Sn (100)/single-layer PtS2 was studied in ML-r2SCAN+rVV10, where its unrelaxed work of adhesion equals 0.49 J m-2.